Surrogate-model predictions

crystal  symmetry  system  theory  result
wurtzite gallium nitride  -  (Re_{Ga}–K_{i}) defect complex  ML-predicted HSE06  association energy (neutral pair from neutral constituents, positive = bound) 1.02 eV
zinc-blende GaSb  F-43m  Al on Ga's site next to Ta on Ga's site  surrogate HSE06  association energy (E_F at the VBM, positive = bound) 0.02 eV
beta-Si3N4  P63/m  In on Si's site next to a vacancy of Si  ML-predicted HSE06  association energy ((In_{Si}-V_{Si})⁵⁻ formed from In_{Si}⁻ + V_{Si}⁴⁻, positive = bound) -1.42 eV
wurtzite aluminum nitride  -  (Fe_{Al}–Y_{Al}) defect complex  surrogate HSE06  association energy ((Fe_{Al}-Y_{Al})⁻ formed from Fe_{Al}⁻ + Y_{Al}⁰, positive = bound) 0.17 eV
monoclinic hafnium oxide  -  (F_{O}–La_{Hf}) defect complex  estimated HSE06  association energy ((F_{O}-La_{Hf})⁺ formed from F_{O}⁺ + La_{Hf}⁰, positive = bound) 0.33 eV
IGZO  P2/m, monoclinic  (Ge_{Ga}–La_{Ga}) defect complex, ordered alloy  ML-estimated HSE06  association energy ((Ge_{Ga}-La_{Ga})⁺ formed from Ge_{Ga}⁺ + La_{Ga}⁰, positive = bound) 0.1 eV
ordered Hf0.5Zr0.5O2  Pc, monoclinic  (F_{O}–In_{Zr}) defect complex, ordered alloy  surrogate HSE06  association energy (Fermi level at the host's own trapped hole's level, positive = bound) 0.08 eV
monoclinic gallium oxide  -  (Si_{Ga}–Si_{Ga}) defect complex  surrogate HSE06  association energy ((Si_{Ga}-Si_{Ga})²⁺ formed from Si_{Ga}⁺ + Si_{Ga}⁺, positive = bound) -0.3 eV
zinc-blende gallium arsenide  F-43m, cubic  (Re_{Ga}–Si_{As}) defect complex  ML-predicted HSE06  association energy (E_F at midgap, positive = bound) 0.53 eV
diamond cubic Si  Fd-3m  Se on Si's site next to interstitial Cr  estimated HSE06  association energy ((Se_{Si}-Cr_{i})⁰ formed from Se_{Si}⁰ + Cr_{i}⁰, positive = bound) 0.98 eV
theta-Al2O3  C2/m  Sn on Al's site next to interstitial Li  ML-predicted HSE06  association energy ((Sn_{Al}-Li_{i})²⁻ formed from Sn_{Al}⁻ + Li_{i}⁻, positive = bound) 0.88 eV
zinc-blende ZnSe  F-43m  F on Se's site next to Li on Zn's site  ML-predicted HSE06  association energy ((F_{Se}-Li_{Zn})⁰ formed from F_{Se}⁺ + Li_{Zn}⁻, positive = bound) 1.02 eV